- (111̄) CaAs₃ surface in C2/m: ML-r2SCAN+rVV10 scalar surface stress ½ Tr f (positive if tensile) 0.57 N/m
- (102) Rb₂MoO₄ surface in P2/c: ML-DFT-r2SCAN scalar surface stress ½ Tr f (positive if tensile) 0.14 N/m
- (101) RuAl surface in P4/mmm: ML-DFT-r2SCAN scalar surface stress ½ Tr f (positive if tensile) 2.28 N/m
- (110) BeIn₂O₄ surface in Pnma: ML-DFT-r2SCAN scalar surface stress ½ Tr f (positive if tensile) 0.78 N/m
- (010) YPd surface in Pnma: ML-DFT-r2SCAN scalar surface stress ½ Tr f (positive if tensile) 1.09 N/m
- (100) BaCo₂Ge₂ surface in I4/mmm: ML-DFT-r2SCAN scalar surface stress ½ Tr f (positive if tensile) 0.21 N/m
- (001) CsGa(NH₂)₄ surface in P4/n: ML-r2SCAN+rVV10 scalar surface stress ½ Tr f (positive if tensile) 0.14 N/m
- (010) CaBiVO₅ surface in P2₁/c: ML-r2SCAN+U scalar surface stress ½ Tr f (positive if tensile) 0.09 N/m
- (110) Ti₅VO₁₂ surface in C2/m: ML-DFT-r2SCAN scalar surface stress ½ Tr f (positive if tensile) 0.60 N/m
- CaHg2O3 in C2/m, (201) surface: ML-DFT-r2SCAN scalar surface stress ½ Tr f (positive if tensile) 0.21 N/m
- NAsTe3 in R-3, (0001) surface: ML-r2SCAN+rVV10 scalar surface stress ½ Tr f (positive if tensile) 0.07 N/m
- (213̄0) Na₉Li₃Sb₄ surface in P6₃/mmc: ML-DFT-r2SCAN scalar surface stress ½ Tr f (positive if tensile) 0.12 N/m
- (201) K₂CuBr₃ surface in Pnma: ML-r2SCAN+rVV10 scalar surface stress ½ Tr f (positive if tensile) 0.08 N/m
- Cs2PtF6 in P21/m, (111) surface: ML-r2SCAN+U scalar surface stress ½ Tr f (positive if tensile) 0.22 N/m
- (100) Y₆SiGePN₃ surface in Cmcm: ML-DFT-r2SCAN scalar surface stress ½ Tr f (positive if tensile) 1.11 N/m
- (101) BaSr₂As₆ surface in Pc: ML-r2SCAN+rVV10 scalar surface stress ½ Tr f (positive if tensile) 0.53 N/m